Surrogate-model predictions

N_O-N_O in o-HfO2 (Pca21, orthorhombic) was studied in estimated HSE06, where its binding energy (positive if they attract) (Fermi level at mid-gap) equals -0.22 eV.

Within surrogate HSE06, Co_i-Ga_i in wurtzite GaN (P63mc, hexagonal) is found to have a binding energy (positive if they attract) (Co_i(+2) + Ga_i(+3) → Co_i–Ga_i(+5)) of -1.94 eV.

Within surrogate HSE06, Cr_C-Be_i in 3C-SiC is found to have a binding energy (positive if they attract) (Cr_C(0) + Be_i(+2) → Cr_C–Be_i(+2)) of 0.95 eV.

As_Si-Mg_Si in c-Si was studied in estimated HSE06, where its binding energy (positive if they attract) (Fermi level at the conduction band's bottom) equals 1.43 eV.

B on Mg's site next to Sr on Mg's site in MgO (Fm-3m) was studied in ML-predicted HSE06, where its binding energy (positive if they attract) (B_Mg(+1) + Sr_Mg(0) → B_Mg–Sr_Mg(+1)) equals 0.6 eV.

Within ML-estimated HSE06, Cu_Ga-P_As in ZB GaAs is found to have a binding energy (positive if they attract) (Cu_Ga(-1) + P_As(0) → Cu_Ga–P_As(-1)) of 0.16 eV.

Within ML-estimated HSE06, Be_Mo-P_S in molybdenite (MoS2) (P63/mmc, hexagonal) is found to have a binding energy (positive if they attract) (Be_Mo(0) + P_S(-1) → Be_Mo–P_S(-1)) of 1.14 eV.

Ti_Zn-Ni_i in B4 ZnO was studied in ML-predicted HSE06, where its binding energy (positive if they attract) (Ti_Zn(+2) + Ni_i(+1) → Ti_Zn–Ni_i(+3)) equals -1.14 eV.